Estimated by a model fitted to DFT

Q: What does ML-estimated HSE06 give for the nearest-neighbour pair of the C monovacancy and the Cu interstitial in diamond?
A: The binding energy of the neutral pair is 7.04 eV.

Task: estimate the ML-estimated HSE06 result for substitutional Ca on the Al sublattice paired with Mn replacing an Al atom in wurtzite AlN [P63mc].
Answer: defect-pair binding energy for Ca_Al(-1) + Mn_Al(-1) → Ca_Al–Mn_Al(-2) -0.51 eV

Q: What does ML-HSE06 give for the Cl_i-Li_i complex in Si-I?
A: The binding energy (positive if they attract) (Fermi level at mid-gap) is -0.04 eV.

Q: What does surrogate HSE06 give for Sr on the Sn site beside a Ca atom occupying a Sn site in rutile SnO2?
A: The binding energy (positive if they attract) (Ca_Sn(-2) + Sr_Sn(-2) → Ca_Sn–Sr_Sn(-4)) is -1.56 eV.